# Properties predicted by machine learning for known or invented materials (not calculations)

Crystal; Space group; Functional; Remark; Result
In₀.₁₂₅Al₀.₆₈₇₅Ga₀.₁₈₇₅As₀.₈₇₅P₀.₁₂₅/Al₀.₇₅In₀.₂₅P, (110) orientation, at the in-plane lattice constant of Ge; -; ML-HSE06 + SOC; this method failed a lab check; valence-band offset (In₀.₁₂₅Al₀.₆₈₇₅Ga₀.₁₈₇₅As₀.₈₇₅P₀.₁₂₅ minus In₀.₂₅Al₀.₇₅P) 0.5 eV
monoclinic Na₃ErNb₂O₈; P2₁/c; ML-HSE; -; electronic dielectric constant 3.3
trigonal Ba₃Ta₂NiS₆O₃; P-3m1; ML-HSE; -; estimated bandgap energy 1.9 eV
cubic Li₃NbTe₄; P-43m; ML-r²SCAN; -; bulk elastic modulus 8 GPa
amorphous Sb77La23 oxynitride with 9% N; -; ML-r²SCAN; a learned potential made the glass; energy of formation (E_form) -2.0 eV/atom
orthorhombic Rb₂P₃(111)/cubic K₂Pt(110) junction, fit 2; -; ML-r²SCAN+rVV10 with HSE06 band edges; -; valence-band offset (Rb₂P₃ minus K₂Pt) 0.6 eV
cubic InAs(110)/trigonal Sm₂O₂Se(01-11) junction; -; ML-r²SCAN+rVV10 with HSE06 band edges; 4f levels left out; valence-band offset (InAs minus Sm₂O₂Se) 0.8 eV
monoclinic Nd₂HfSc₂TiO₉; P2₁/c; ML-r²SCAN+U; -; hole effective mass 10 m0